Estimates, from a fitted model

# ML-estimated static dielectric constant ε_s; ML-estimated θ_D [K]; ML-estimated formation enthalpy [eV/atom]; ML-estimated shear modulus [GPa]
K2BiPMoO8 | 11.2 269 -2.17 19
K2WCl6 | 6.5 165 -1.63 7.8
SrSn(SiO3)3 | 7.3 540 -2.97 56
LiFeCr2O8 | 11.0 413 -1.78 32
LiMg0.97Cd0.03VO4 | 8.8 586 -2.66 54
BaZr2PbSe6 | 54 208 -1.50 25
Sr4Fe2P4SeS15 | 9.7 268 -1.15 17
Ge2.1Si0.9Bi2O9 (P63/m, hexagonal) | 12.9 344 -1.93 38